Estimates from a network trained on simulations for possibly hypothetical materials:

triclinic MgSnTe$_{3}$ (P$\bar{1}$) by ML-r²SCAN => electron effective mass 0.49 electron masses
CaGa2TiO6 (R-3) by ML-r²SCAN => electron effective mass 3.9 electron masses